Neural-network predictions for known or invented materials

ML-DFT (r2SCAN) run on Al4AuCa [Cmcm, #63] finished: ε2 at 1 eV excluding the intraband (Drude) term = 39
ML-DFT (r2SCAN) run on Sn2AlZr5 [Cmcm, #63] finished: ε2 at 1 eV excluding the intraband (Drude) term = 34
ML-DFT (r2SCAN) run on GaRhIn5 [Pmmn] finished: ε2 at 1 eV excluding the intraband (Drude) term = 60
ML-r²SCAN+rVV10 run on Ta9Zr3Se14S12 [R-3m, #166] finished: ε2 at 1 eV excluding the intraband (Drude) term = 2.8